Rb₂LuSi₄O₁₀F [P2₁/m], neutral V_O center, oxygen chemical potential at its upper limit | ML-r²SCAN | formation energy 5.81 eV
Sc₆Ta₂C₇ (210) surface [Fm3̄m] | ML-r²SCAN | work function 3.37 eV
interface of ZnSe₀.₃₁₂₅Te₀.₆₈₇₅ with InAs₀.₈₁₂₅Sb₀.₁₈₇₅ on InP₀.₆₈₇₅Sb₀.₃₁₂₅(001) | ML-HSE06 with spin–orbit coupling (remark: this method failed a lab check) | electron barrier from the first layer into the second -1.16 eV
TiTe₂I₂ [C2/m] | ML-r²SCAN+rVV10 | estimated band gap 0.45 eV
Li₂Cu₇V₃Te₁₂ (201) surface [Cmm2] | ML-r²SCAN+rVV10 | surface energy 0.46 J/m2
Nb₆Hf₂C [P4/mmm] | ML-r²SCAN | estimated band gap 0.00 eV
Sc₅Zr₂NbY₈ [R3m] | ML-r²SCAN | estimated band gap 0.00 eV
MgGeAs2 [I-42d], Fe on Ge's site | an ML model of the study of a defect (r²SCAN, against HSE06's band edges, with one trapped carrier's self-interaction removed) (remark: further charges may be stable) | defect's formation energy in mid-gap, under the growth that favours it 1.41 eV
interface of β-AlIn₀.₅Ga₀.₅O₃ with β-Al₁.₅In₀.₅O₃ on β-Ga₂O₃(001) | an ML model of a dielectric-dependent hybrid with spin–orbit coupling (remark: this method failed a lab check) | hole barrier from the first layer into the second 0.29 eV
ZnH₁₂C₁₄N₂O₅ [C2/c], V_O center | ML-HSE06 (remark: further charges may be stable) | transition level above valence band (0/-1) 4.16 eV
Ti₂TaB₆ [P6/mmm] | ML-r²SCAN | estimated band gap 0.00 eV
interface between crystalline NbZr and SiO₂ | ML-r²SCAN (remark: a learned potential made the glass) | unrelaxed work of separation 2.97 J/m²
Ni38TeO40 [Cm], (010) surface | ML-r²SCAN+U | surface energy 1.45 J/m2
LiInTeS [R3], F on Te's site | ML-HSE06 (remark: further charges may be stable) | transition level above valence band (+1/0) 1.34 eV
Cs₄Al₄Si₁₉ [R3c] | ML-r²SCAN (remark: without LO-TO splitting) | highest zone-center phonon 465 cm-1
Bi₂OS₂ (001) [P4/nmm] contacted by HoMg (100) [Pm3̄m] | ML-r²SCAN+rVV10 with HSE06 band edges (remark: this method failed a lab check; 4f levels left out) | electron barrier -0.36 eV